Estimates, from a fitted model

ML-estimated Young modulus [GPa]
Nb0.59Mn2.41 = 212
Ba14In4Ag2N7 = 44.4
Gd2BaAl2O7 = 227
Ti2Zr3F2N3 = 265
YSr2SbO6 (Fm-3m, No. 225) = 189
Ti6V4C6.9Sr0.1N3 = 439
Ti3Si0.81Ge0.19C2 = 330
Ta2SnC = 222